Estimates only: a machine-learned model predicted what each named method would give, and no value below is a calculation or measurement. Some random noise has been added.

Note that the ML-DFT-r2SCAN dopant segregation energy (best interface site relative to the semiconductor interior, negative if the interface is preferred) for an interface between Cd and Si(111) containing an extra Cr atom between lattice sites (remark: an idealized interface) is -0.9 eV.
In the ML-DFT-r2SCAN description of an extra Nb atom between lattice sites located at the Si(100)/Sc₃Si₅ boundary (remark: an idealized interface), the dopant segregation energy (best interface site relative to the semiconductor interior, negative if the interface is preferred) is -2.0 eV.
For the dopant segregation energy (positive if the dopant prefers the semiconductor interior to every interface site) of a single Al interstitial at the interface between Pt₅Ga₃ and Si(100) (remark: an idealized interface), ML-DFT-r2SCAN yields -2.6 eV.
For an extra Pt atom between lattice sites where amorphous SiO₂ meets Si(100) (remark: an idealized interface; a learned potential made the glass), ML-DFT-r2SCAN gives the interface segregation energy (referenced to the dopant inside the semiconductor, negative if the best interface site attracts it) as about -0.80 eV.
System: Ge on the Si sublattice at the Gd₃Si₅/Si(110) interface (remark: an idealized interface); functional: ML-DFT-r2SCAN; segregation energy (negative when the best interface site is more stable than a site inside the semiconductor): about -0.28 eV.
At the ML-DFT-r2SCAN level, the bulk-to-interface segregation energy for a single Al atom replacing Si at the interface that Si(100) forms with LaSn₃ (relaxed from COD 5910073) (remark: an idealized interface) is -1.0 eV.
For an interface between HfIr₃ and Si(111) containing Hf at an interstitial site (remark: an idealized interface), ML-DFT-r2SCAN gives the bulk-to-interface transfer energy (dopant energy at the best interface site minus that in the semiconductor) as about -2.83 eV.
When an interstitial Na atom at the interface of amorphous Nb₂O₅ on Si(100) (remark: an idealized interface; a learned potential made the glass) is treated with ML-DFT-r2SCAN, the segregation energy (energy change on moving the dopant from inside the semiconductor to its most stable interface site) is about -3.6 eV.
The interface segregation energy (lowest-energy interface site minus semiconductor bulk site) obtained with ML-DFT-r2SCAN for the C_Si substitutional defect at the interface between Ti and Si(100) (remark: an idealized interface) is about -1.46 eV.
The short answer is that the ML-DFT-r2SCAN interface segregation energy (referenced to the dopant inside the semiconductor, negative if the best interface site attracts it) for interstitial Ag placed at the NbPt₂-on-Si(111) interface (remark: an idealized interface) is -2.2 eV.
At the ML-DFT-r2SCAN level, the dopant segregation energy for an extra Mn atom between lattice sites at the plane of contact between SrSi and SiGe(110) (remark: an idealized interface) is -1.1 eV.
Applied to one In atom in place of a host Si atom located at the Si(110)/Ta (bcc) boundary (remark: an idealized interface), ML-DFT-r2SCAN gives the bulk-to-interface transfer energy (dopant energy at the best interface site minus that in the semiconductor) as -1.5 eV.
We consider the C_i defect where amorphous Al₂Mg₂O₅ meets Si(100) (remark: an idealized interface; a learned potential made the glass), for which the ML-DFT-r2SCAN dopant segregation energy is -1.0 eV.
Note on interstitial W at the boundary between Si(100) and a film of amorphous Y₂O₃ (remark: an idealized interface; a learned potential made the glass): segregation energy per atom (most stable interface position minus a position inside the semiconductor) with ML-DFT-r2SCAN is -0.3 eV.
The ML-DFT-r2SCAN functional places the solute segregation energy (energy with the dopant at its preferred interface site less that with it in the semiconductor) for an interstitial Hf atom at the Si(100) face beneath a layer of amorphous TiO₂ (remark: an idealized interface; a learned potential made the glass) at -3.8 eV.
With the ML-DFT-r2SCAN functional, the segregation energy per dopant atom for the Fe interstitial at the plane of contact between Pt (fcc) and Si(100) (remark: an idealized interface) works out to -1.3 eV.
